Values estimated by a neural network for real and hypothetical materials (not first-principles results)

1. Th6Np2PaCuO19 [#147]: ML-r²SCAN effective mass of electrons 15.2 m_0
2. Pb15RuTe24 [#1], (001) face: ML-r²SCAN surface energy σ 0.15 J/m²
3. MgNiAs2O7 [#5], (110) face: an ML model of the study of adsorption in HSE06 (starting from r²SCAN's structures) energy of adsorption of OH from the Heyd–Scuseria–Ernzerhof (HSE06) functional 1.89 eV
4. amorphous lanthanum hafnium oxide (Hf/(La+Hf) = 0.46): ML-r²SCAN (remark: a learned potential made the glass) static relative permittivity εr 22.6
5. Ca4As2O(001) with a lanthanum fluorosulfide (101) overlayer: ML-r²SCAN+rVV10 with HSE06 band edges band offset VBM(film) − VBM(substrate) -1.91 eV
6. AuGaTe2 [#1], (01-1) face: ML-r²SCAN+rVV10 E_vac − E_VBM 5.32 eV
7. PdSi on diamond(001): ML-r²SCAN specific interfacial energy 3.91 J/m²
8. amorphous silicon zirconium niobium oxide (Zr/(Si+Zr+Nb) = 0.29, Nb/(Si+Zr+Nb) = 0.27): ML-r²SCAN with HSE06's shift (remark: a learned potential made the glass; this method failed a lab check) predicted Tauc optical gap 4.65 eV
9. Sr3Mg4Ga5FeSn4 [#63]: ML-r²SCAN shear modulus μ 29.9 GPa
10. W5Ge3 [#140], migration of the tungsten vacancy, path: the easiest: ML-r²SCAN on a learned potential's paths migration barrier 2.36 eV
11. BaPdAl3 [I4mm]: ML-HSE predicted band gap Eg 0.00 eV
12. Sr2CuAs10 [#119]: ML-r²SCAN incompressibility 44.5 GPa
13. Hg8InGa6RhF32 [#2], (111) face: ML-r²SCAN surface energy σ 0.36 J/m²
14. AuGa/amorphous hafnium oxide interface, with 7 O/nm² at the interface: ML-r²SCAN (remark: a learned potential made the glass) unrelaxed W_sep 3.41 J/m²
15. IrCuZnGa [F-43m]: ML-r²SCAN plasma energy ħω_p 7.35 eV
16. La4Sn3O12 [#139]: ML-r²SCAN effective mass of electrons 0.44 m_0
17. Ni6CdZnB4 [#225]: ML-r²SCAN incompressibility 211 GPa
18. a-Se-Ge (13 at.% Ge, balance Se): ML-r²SCAN with HSE06's shift (remark: a learned potential made the glass; this method failed a lab check) predicted Tauc optical gap 1.62 eV
19. Sc3CoC4 on ZnSe(110): ML-r²SCAN specific interfacial energy -0.71 J/m²
20. a-IGTO (In:Ga:Sn = 43:31:26): ML-r²SCAN+rVV10 (remark: a learned potential made the glass) ΔE_form -1.84 eV/atom
21. Ba7CdBiSb4P [#4], P–Ba antisite pair, charge: 0: ML-r²SCAN E_f (close antisite pair) 4.45 eV
22. Na16Ga8B8OS31 [#1]: ML-r²SCANh predicted band gap Eg 4.04 eV
23. LiBa2Sr2SiS4 [#111]: ML-HSE predicted band gap Eg 0.90 eV
24. a-SiO2/(Ti,P)Ox/a-HfO2 (Ti:P = 75:25 in the interlayer): ML-r²SCAN (remark: a learned potential made the glass; this method failed a lab check; the HfO2 is largely crystalline) shift in threshold voltage -0.207 V